Compound; Space group; Method; Remark; Result
Si0.96875Ge0.03125/Ge on In0.3125Ga0.6875P(110); -; ML-HSE06 with spin–orbit coupling; this method failed a lab check; band offset VBM(Si0.96875Ge0.03125) − VBM(Ge) -0.8 eV
La3AlSe6; Cmc21; ML-r²SCAN+rVV10; without LO-TO splitting; highest optical phonon frequency at Γ 359 cm⁻¹